These calculated values have been blurred a little, so none is exact

According to approximate DFT-HSE06, As on Si's site next to Si on C's site in 4H-SiC (P63mc) (remark: As_Si–Si_C can rearrange into a lower defect) has a binding energy for n-type limit, EF = Ec (energy released on pairing) of 0.48 eV.
According to approximate DFT-HSE06, copper at an interstitial site paired with lanthanum on the hafnium site (Cu_i–La_Hf) in monoclinic HfO2 has a (2−/0) charge transition level above the VBM of 5.1 eV.
According to approximate DFT-HSE06, Ge on Si's site next to Hf on Si's site in β-Si3N4 (P63/m) has a binding energy for Ge_Si^0 + Hf_Si^0 → (Ge_Si-Hf_Si)^0 (energy released on pairing) of 0.33 eV.